Values estimated by a neural network for known or invented materials (not first-principles results).

ML-r2SCAN run on Ca5Ge3H [I4/mcm] finished: bulk modulus = 42.8 GPa
ML-r2SCAN run on Ti8MnPd12Pt3 [C2/c] finished: unscreened plasma frequency = 2.42 eV
ML-r2SCAN+rVV10 run on monolayer SnSe2/Ta(111) interface finished: energy per unit area to separate the interface into unrelaxed slabs = 7.43 J m⁻²
ML-r2SCAN+rVV10 with HSE06 band edges run on P-3m1 Ge2Sb2Te5(0001) covered by P213 PdGa(110) (remark: this method failed a lab check) finished: Schottky barrier Φ_n = 0.09 eV
ML-r2SCAN+rVV10 run on amorphous Al56B25Ba19 oxide (remark: a learned potential made the glass) finished: Young's modulus = 69 GPa
ML-r2SCAN+U+rVV10 run on MnCsBr2Cl [P-1] finished: estimated band gap = 4.30 eV
ML-r2SCAN run on CdScIO6 [P-31c] finished: estimated band gap = 2.66 eV
ML-DD-RSH-CAM run on BaAgSF [P4/nmm], K on Ba's site (remark: further charges may be stable) finished: (0/−) acceptor level above the valence band = 0.19 eV
ML-r2SCAN run on ScHfCoAl [P4mm] finished: elastic shear modulus = 64 GPa
ML-r2SCAN run on Cu(Ti) alloy at 500 K finished: ΔG_seg at grain boundaries = -0.45 eV
ML-r2SCAN run on Nd3GdMo6W18Se32 [Pmmm] finished: formation energy from the elements = -0.67 eV per atom
ML-r2SCAN with HSE06's shift run on a-Hf0.75Zr0.25O0.545N0.97 (remark: a learned potential made the glass; this method failed a lab check) finished: estimated Tauc gap energy E_T = 2.91 eV
ML-r2SCAN run on NiRhCuGe [F-43m] finished: unscreened plasma frequency = 5.55 eV
ML-r2SCAN run on Cu2AmO2(PO4)2 [C2/m] finished: hole effective mass m_h* = 4.4 m₀
ML-r2SCAN+rVV10 run on PrCaO4 [P21/c] finished: electron effective mass m* = 3.4 m₀
ML-r2SCAN+rVV10 run on ScCoNi3As4 [P21/m] finished: formation energy from the elements = -0.50 eV per atom
ML-r2SCAN with HSE06's shift run on amorphous Si87Ca13 oxynitride with 17% N (remark: a learned potential made the glass; this method failed a lab check) finished: estimated Tauc gap energy E_T = 5.90 eV
ML-HSE06 run on Cs2Tl8Al10HfGe9O40 [P-4] finished: static dielectric constant ε_0 = 11.9
ML-r2SCAN run on Na2RuOsO6 [P21/c] finished: formation energy from the elements = -1.42 eV per atom
ML-r2SCAN run on BeBiO2Cl (1 0 0) surface [P21/m] finished: E_vac − E_VBM = 7.39 eV
ML-r2SCAN+rVV10 run on LaTaS4 [I41/amd] finished: formation energy from the elements = -1.65 eV per atom
ML-r2SCAN run on Zr2In [P63/mmc] finished: estimated band gap = 0.00 eV
ML-r2SCAN run on Cu3GeO5 (1 1 1) surface [Pmma] finished: E_vac − E_VBM = 5.82 eV
ML-r2SCAN+rVV10 with HSE06 band edges run on I-4m2 NaGa3(112) covered by Im-3m Mo(110) (remark: this method failed a lab check) finished: Schottky barrier Φ_n = 0.42 eV